Estimates, from a fitted model

For each compound: ML-estimated static dielectric constant ε_s; ML-estimated shear modulus [GPa]; ML-estimated band gap [eV]; ML-estimated indentation hardness [GPa]; ML-estimated melting point [K]
CaPbO<sub>3</sub>, 18 58 2.3 5.2 1700
EuCs2Cl4, 6.0 8 3.2 0.67 990
cubic perovskite CsZnF<sub>3</sub>, 9 34 7.8 2.09 1000
GdH<sub>3</sub>S<sub>2</sub>O<sub>9</sub>, 6.9 23 6.9 2.80 790
Rb4Zn3F10, 7.9 29 7.6 1.76 1000
Sr<sub>5</sub>Sb<sub>3</sub>NbO<sub>15</sub>, 20 66 4.1 6.6 2000
Ba3Tl2Se6, 16 15 1.4 1.32 1100
Dy(HS)<sub>3</sub>, 12 20 3.3 1.93 780
CsNd0.9Y0.1O2, 19 36 4.2 4.02 1900
Mg4ErBi3O10, 25 50 3.4 6.5 1500
Co<sub>2</sub>B<sub>2</sub>PbO<sub>6</sub> (Pccn, #56), 11 39 3.1 5.6 1400
PbTi<sub>0.72</sub>Zr<sub>0.28</sub>O<sub>3</sub> (P4mm, #99), 210 43 3.7 4.79 1400
NdCdO<sub>3</sub>, 21 46 3.5 5.2 1800
Pr<sub>2</sub>GeO<sub>4</sub>, 19 44 3.4 6.0 1800
SbTeAsS<sub>2</sub>, 100 16 1.1 0.89 730
DyTaS4, 20 30 1.6 2.64 1700
GaTcO<sub>5</sub>, 8.0 30 3.2 4.79 980
Hf<sub>0.47</sub>Ti<sub>0.53</sub>PbO<sub>3</sub>, 400 46 3.5 4.77 1500
Ca<sub>5</sub>B<sub>3</sub>BrO<sub>9</sub>, 9 37 5.9 5.4 1800
BaCl<sub>2</sub>Na<sub>2</sub>O<sub>9</sub>, 7.5 16 7.4 1.11 740
Ba<sub>3</sub>MgNb<sub>2</sub>S<sub>9</sub> (P-3m1, #164), 36 32 1.5 3.38 1500
FeN<sub>5</sub>O<sub>14</sub>, 5.2 11 3.0 1.68 440
In<sub>2</sub>Te<sub>3</sub>H<sub>6</sub>O<sub>12</sub>, 10 21 4.1 2.98 830
Bi<sub>0.49</sub>Y<sub>0.51</sub>VO<sub>4</sub>, 24 42 2.6 5.2 1500